These calculated values have been blurred a little, so none is exact

monoclinic gallium sesquioxide, Al(Ga)–N(O) by approximate HSE => association energy for neutral pair from neutral constituents (positive = bound) -0.36 eV
ordered ferroelectric Hf0.5Zr0.5O2 (space group Pc), indium interstitial migration, 3+ charge state by approximate r²SCAN (remark: r2SCAN's barrier changed by +0.40 eV from the smaller supercell to the larger, so it may not be converged in the cell's size) => migration energy barrier along the [1 0 0] direction 2.51 eV
bromellite (beryllium monoxide), Li(Be)–H(i) by approximate HSE => (0/+1) CTL below the CBM 9.57 eV
4H-carborundum, O(C)–H(i) by approximate HSE => association energy for (O(C)–H(i))^{+1} formed from O(C)^{+2} + H(i)^{-1} (positive = bound) 2.29 eV
α-Al2O3 (space group R-3c), C on O's site next to Si on Al's site by approximate HSE => association energy for (C(O)–Si(Al))^{-1} formed from C(O)^{-2} + Si(Al)^{+1} (positive = bound) 1.6 eV
wurtzite GaN (space group P63mc), Mn on Ga's site next to Sc on Ga's site by approximate HSE => (0/+1) CTL above the VBM 1.06 eV
monoclinic hafnium(IV) oxide, N(O)–Y(Hf) by approximate HSE => association energy for neutral pair from neutral constituents (positive = bound) 1.21 eV
wurtzite AlN (space group P63mc), As on N's site by approximate HSE (remark: As_N can rearrange into a lower defect) => (+1/+2) CTL above the VBM 0.44 eV
baddeleyite (zirconium(IV) oxide), Hf(Zr)–F(i) by approximate HSE (remark: Hf_Zr–F_i can rearrange into a lower defect) => (-1/0) CTL above the VBM 1.04 eV
diamond (carbon), S(C)–Sn(C) by approximate HSE (remark: S_C–Sn_C(0) has rearranged away from the named sites; the host may rearrange around S_C–Sn_C(0); S_C–Sn_C(0) may not be converged) => association energy for neutral pair from neutral constituents (positive = bound) 0.32 eV
SiO2 (space group P3221), Au migration by the interstitial mechanism, α-quartz, charge +1 by approximate r²SCAN => migration energy barrier along the [0 0 1] direction 0.97 eV
MgO (magnesium monoxide), B(Mg)–Sc(Mg) by approximate HSE => (0/+1) CTL above the VBM 5.57 eV